Machine-learning estimates, not calculations

With ML-predicted r²SCAN+rVV10, we obtain for F-43m ZnS(100) on P21/m Bi2In4S9(001) a work of interfacial separation of 0.62 J/m2. With ML-predicted r²SCAN+rVV10, we obtain for the TaN (10-11) (P-62m)/HoMg (110) (Pm-3m) interface a work of interfacial separation of 3.07 J/m2. With ML-predicted r²SCAN+rVV10, we obtain for the Ir (110) (Fm-3m)/K3P (10-10) (P63/mmc) interface (remark: this method failed a lab check: work of separation) a work of interfacial separation of 1.77 J/m2. Calculations on the Ag (110) (Fm-3m)/Ru5Si3 (110) (Pbam) interface with ML-predicted r²SCAN+rVV10 yield a work of interfacial separation of 3 J/m2.